Estimates, from a fitted model

Columns: ML-estimated hardness [GPa]; ML-estimated highest phonon frequency [meV]; ML-estimated CTE [10⁻⁶/K]; ML-estimated melting point [kelvin]; ML-estimated modulus of compression [GPa]
Sn-Re compound Sn₀.₉₇Re₀.₀₃ 1.1 19.6 18 567 52
iridium nickel antimonide (IrNiSb₆) 5.1 29.3 10 1149 100
Ge₃PdO₄ 5.9 90.4 12 1092 54
HgGa₂GeS₆ (R3) 3.4 53.7 9 1119 41
Mn-Pt-In compound Mn₂.₈₄Pt₀.₁₆In 4.3 30.4 18 1340 80
TlPS₂ 0.55 63.3 20 693 18
Gd-Rh compound GdRh₃ 2.7 28.6 10 1838 150
silver telluride (Ag₀.₄Te₀.₆) 1.1 20.1 20 740 40
ZrTaTiNbPtC5 16 96.2 7.1 2470 260
AsPdPt 3.2 29.0 12 1174 180
zirconium hafnium sulfide (Zr₀.₁Hf₀.₉S₁.₉₆) 2.8 42.1 12 1721 39
cesium rhenium iodide (Cs₂ReI₆) 0.8 23.5 35 875 12
silver cadmium indium selenide (AgCd₂InSe₄) (F-43m) 1.1 26.0 3.9 1252 47
ScV₅Te₄Mo₄Se₁₂ 3.5 42.7 10 1375 60
MoNbNdVW 4.9 37.6 6.8 1740 140
Y-In-Pd compound YInPd 3.4 23.5 14 1579 90
copper antimonide (CuSb) 2.5 23.3 17 805 71
lutetium tantalum silicide (LuTa₂Si₂) 11 55.7 8.0 2556 160
yttrium rhodium tin silicide (Y₃Rh₉Sn₃Si₂) 8 43.7 10 1904 170
europium samarium sodium sulfide (EuSmNaS₃) 2.2 31.9 16 1651 47
Sr-Ca-Mg-Al compound Sr₀.₀₅₅₉Ca₀.₈₇₅₁Mg₂.₀₆₁Al₀.₀₀₈ 2.1 33.8 21 943 31
aluminum silicide (Al₂Si) 4.3 42.8 15 950 77
cesium iron zinc sulfide (CsFeZnS₃) 1.8 50.4 18 1155 28
AuCuNiPd0.3S0.7Pt 2.6 38.2 13 1171 160
GdMg2Sb2 3.1 30.1 12 1576 44
Ni₁.₀₄Ge₀.₉₆₅Si₀.₉₆₅ (Fm-3m) 7.9 38.4 13 1172 140
neodymium lanthanum silicide (NdLa₂Si₂) 3.7 34.4 11 1760 60
Pd-Pb-Bi compound Pd₃Pb₀.₉Bi₀.₁ (Pm-3m) 2.1 23.8 15 1342 140
rubidium osmium oxide (Rb₃OsO₅) 2.3 108 29 971 30
CdGeNi (P4/nmm) 4.1 29.9 16 966 110
B₄CBr₆O 2.0 200 26 422 10
titanium manganese silicide (TiMnSi) 12 55.0 11 1911 160